Approximate values from a learned model for possibly hypothetical materials

When a F-on-O substitution in Fe1 In1 O6 Zn3 [R3m] (at the allowed chemical potentials that minimize its formation energy) is calculated with ML-r2SCAN with HSE06 band edges (remark: further charges may be stable), the formation energy for EF in the middle of the band gap is -0.52 eV. When Y on Ge's site in GeSe2 [Fdd2] (in the growth that favours it most) is calculated with ML-r2SCAN+rVV10 with HSE06 band edges (remark: further charges may be stable), the formation energy for EF in the middle of the band gap is 1.66 eV. When the Si self-interstitial in Al1 Li1 O4 Si1 [I-4] (at the allowed chemical potentials that minimize its formation energy) is calculated with ML-r2SCAN with HSE06 band edges (remark: further charges may be stable), the formation energy for EF in the middle of the band gap is 4.05 eV. We ran ML-r2SCAN with HSE06 band edges on Cl on S's site in La3BeAlS7 [P63] (in the growth that favours it most) (remark: further charges may be stable) and found that its formation energy for EF in the middle of the band gap is -0.26 eV. We ran ML-r2SCAN+rVV10 with HSE06 band edges on a Sb-on-Si substitution in Ca2 Se4 Si1 [Pnma] (at the allowed chemical potentials that minimize its formation energy) (remark: further charges may be stable) and found that its formation energy for EF in the middle of the band gap is 1.10 eV. When a W-on-Ta substitution in Ca2 Ga1 O6 Ta1 [I4/m] (at the allowed chemical potentials that minimize its formation energy) is calculated with ML-r2SCAN with HSE06 band edges (remark: further charges may be stable), the formation energy for EF in the middle of the band gap is -0.26 eV. When a Ni-on-In substitution in Al1 As8 In7 [F-43m] (at the allowed chemical potentials that minimize its formation energy) is calculated with ML-r2SCAN+rVV10 with HSE06 band edges (remark: further charges may be stable), the formation energy for EF in the middle of the band gap is 1.68 eV. When a Cs vacancy defect in As1 Cs2 K1 [F-43m] (at the allowed chemical potentials that minimize its formation energy) is calculated with ML-r2SCAN with HSE06 band edges (remark: further charges may be stable), the formation energy for EF in the middle of the band gap is 0.15 eV. When the Si self-interstitial in H1 Na1 O4 Si1 Sr1 [P21] (at the allowed chemical potentials that minimize its formation energy) is calculated with ML-r2SCAN with HSE06 band edges (remark: further charges may be stable), the formation energy for EF in the middle of the band gap is 7.37 eV. We ran ML-r2SCAN+rVV10 with HSE06 band edges on a Ge-on-W substitution in S3 Se1 W2 [P3m1] (at the allowed chemical potentials that minimize its formation energy) (remark: further charges may be stable) and found that its formation energy for EF in the middle of the band gap is 2.81 eV. When Pm on Zn's site in ZnBeSi2N4 [I-4] (in the growth that favours it most) is calculated with ML-r2SCAN with HSE06 band edges (remark: further charges may be stable), the formation energy for EF in the middle of the band gap is 3.73 eV. When H at an interstitial site in Cd3 Mg1 Te4 [P-43m] is calculated with an ML model of the study of a defect (r2SCAN+rVV10, against HSE06's band edges) (remark: further charges may be stable), the defect formation energy E_f (EF at midgap, most favorable chemical potentials) is 2.05 eV. When a Zr vacancy defect in Hf1 S4 Se2 Sr2 Zr1 [P21/c] (at the allowed chemical potentials that minimize its formation energy) is calculated with ML-r2SCAN+rVV10 with HSE06 band edges (remark: further charges may be stable), the formation energy for EF in the middle of the band gap is 2.38 eV. We ran ML-r2SCAN with HSE06 band edges on an Ag-on-Li substitution in Li4 O5 U1 [I4/m] (at the allowed chemical potentials that minimize its formation energy) (remark: further charges may be stable) and found that its formation energy for EF in the middle of the band gap is 0.63 eV. When H at an interstitial site in Be1 Se1 [P63mc] is calculated with an ML model of the study of a defect (r2SCAN, against HSE06's band edges) (remark: further charges may be stable), the defect formation energy E_f (EF at midgap, most favorable chemical potentials) is 2.32 eV. We ran ML-r2SCAN+rVV10 with HSE06 band edges on O on Te's site in InSiTe3 [P-31m] (in the growth that favours it most) (remark: further charges may be stable) and found that its formation energy for EF in the middle of the band gap is 2.27 eV.